1. Co59P17Si9Ta15 metallic glass: ML-r2SCAN (remark: a learned potential made the glass) volumetric mass density 9.80 g/cm^3
2. magnesium zinc sulfide (Mg2ZnS3) (No. 36), temperature: 300: ML-r²SCAN+rVV10 lattice contribution to the thermal conductivity at 300 K (directional average, single isotope per element, r2SCAN + BTE) 14.5 W m-1 K-1
3. cobalt nickel manganese oxide (CoNiMnO4) (No. 95), (1 1 0) surface plane: ML-r²SCAN+U ionization potential 5.30 eV
4. AgSe2 (P63/mmc): ML-r²SCAN+rVV10 estimated bandgap 0.00 eV
5. Na in Rh at 750 K: ML-r2SCAN free energy of grain boundary segregation -0.73 eV
6. junction between Ba0.5Ca0.5Hf0.25Sn0.75O3 and lanthanum scandate, (001) orientation, at the in-plane lattice constant of Ba0.5Sr0.5TiO3: an ML model of a dielectric-dependent hybrid with spin–orbit coupling (remark: this method failed a lab check) VBO (Ba0.5Ca0.5Hf0.25Sn0.75O3 relative to LaScO3) -0.84 eV
7. cesium arsenide (Cs3As) (No. 194), (10-10) surface plane: ML-r²SCAN+rVV10 surface energy per unit area 0.20 J/m2
8. RuZnAl2 intermetallic (No. 225): ML-revTPSS estimated bandgap 0.00 eV
9. InP0.8125Sb0.1875/In0.6875Al0.25Ga0.0625As on GaAs(001): ML-HSE06 with spin–orbit coupling (remark: this method failed a lab check) CBO (In0.6875Al0.25Ga0.0625As relative to InP0.8125Sb0.1875) 0.01 eV
10. Y6Bi17PdO36 (P1), (1-12) surface, from the bulk band edges: ML-r2SCAN ionization potential 4.70 eV
11. junction between GaAsP (P content 25%) and Si0.34375Ge0.625Sn0.03125, (001) orientation, at the in-plane lattice constant of In0.375Al0.625As: ML-HSE06 with spin–orbit coupling (remark: this method failed a lab check) VBO (GaAs0.75P0.25 relative to Si0.34375Ge0.625Sn0.03125) -0.35 eV
12. lanthanum(001)/tungsten trioxide (001) (monoclinic tungsten trioxide type) interface: ML-r²SCAN+rVV10 with HSE06 band edges barrier height ΦBn 0.04 eV
13. Sn (No. 227), isolated Ni solute atom: ML-r2SCAN enthalpy of dissolution of the solute from its elemental form 1.28 eV
14. holmium tantalum boride (HoTaB4) (No. 191): ML-r2SCAN ρ(300 K) 7.8 uOhm cm
15. lanthanum aluminum oxide (LaAlO3) (No. 167), for T = 300 K: ML-r2SCAN isotopically pure lattice thermal conductivity 9.9 W m-1 K-1
16. junction between InAlAs (In content 18.75%) and InGaP (In content 56.25%), (001) orientation, at the in-plane lattice constant of In0.125Ga0.875As: ML-HSE06 with spin–orbit coupling (remark: this method failed a lab check) CBO (In0.5625Ga0.4375P relative to In0.1875Al0.8125As) -0.18 eV
17. platinum(111)/nickel disilicide (111) (fluorite type) interface: ML-r²SCAN+rVV10 (remark: this method failed a lab check) work of separation 4.01 J/m2
18. Cs2LuCoW2O10 (Pm): ML-r²SCAN+U+rVV10 bulk modulus B 65 GPa
19. a-ZrO2 with a crystalline ZrIrN2 overlayer: ML-r2SCAN (remark: a learned potential made the glass) rigid work of separation 2.39 J/m2
20. Ga3O3(AsO4) (No. 160): ML-r2SCAN electronic part of the relative permittivity (εel) 3.41
21. strontium indium ruthenium oxide (Sr2InRuO6) (No. 225): ML-r2SCAN bulk modulus B 165 GPa
22. magnesium arsenide (MgAs2) (No. 96), (0 0 1) surface plane, from the bulk band edges: ML-r2SCAN ionization potential 4.90 eV
23. vanadium oxide (V2O5) (No. 63), (0 1 1) surface plane: ML-r2SCAN surface energy per unit area 0.29 J/m2
24. Cs3SbO4 (No. 62): ML-DD-r²SCANH with spin-orbit coupling estimated bandgap 6.50 eV